compound & symmetry & functional & intrinsic resistivity at 300 K [μΩ-cm] \\
\hline
TbNiSn & Pnma & ML-r²SCAN & 41 \\